Predictions of a model fitted to DFT for materials that may not exist (not first-principles results):

We ran ML-r2SCAN meta-GGA on the (101) surface of copper sulfate (space group Pban, #50) (from the bulk band edges) and found that its ionization potential is 7.7 eV.
When the (01-11) surface of Mg3TeAu6O14 (space group P3, #143) (from the bulk band edges) is calculated with ML-r2SCAN meta-GGA, the ionization potential is 6.5 eV.
When the (001) surface of Sr10MnCoO12 (space group Ima2, #46) (from the bulk band edges) is calculated with ML-r2SCAN+U, the ionization potential is 3.0 eV.
We ran ML-HSE06 hybrid DFT on the (10-11) surface of RbPaN2 (space group R-3m, #166) (from the bulk band edges) and found that its ionization potential is 2.6 eV.
We ran ML-r2SCAN meta-GGA on the (11-1) surface of Li2Ni23O24 (space group P2/m, #10) (from the bulk band edges) and found that its ionization potential is 4.7 eV.
We ran ML-r2SCAN meta-GGA on the (10-2) surface of Sr8PbGe2O14 (space group C2, #5) (from the bulk band edges) and found that its ionization potential is 4.7 eV.
We ran ML-r2SCAN meta-GGA on the (10-10) surface of Er2O2S (space group P-3m1) (from the bulk band edges) (remark: 4f levels left out) and found that its ionization potential is 6.4 eV.
When the (11-22) surface of barium perrhenate (space group P-3m1, #164) (from the bulk band edges) is calculated with ML-r2SCAN meta-GGA, the ionization potential is 8.5 eV.
When the (001) surface of RbCdPO4 (space group P2_1/m, #11) (from the bulk band edges) is calculated with ML-r2SCAN meta-GGA, the ionization potential is 4.7 eV.
When the (001) surface of AlAs3O9 (space group P2_1/c, #14) (from the bulk band edges) is calculated with ML-HSE06 hybrid DFT, the ionization potential is 9.7 eV.
We ran ML-HSE06 hybrid DFT on the (21-30) surface of RbScO2 (space group P6_3/mmc, #194) (from the bulk band edges) and found that its ionization potential is 4.2 eV.
When the (100) surface of VRhGe (space group F-43m) (from the bulk band edges) is calculated with ML-r2SCAN meta-GGA, the ionization potential is 4.5 eV.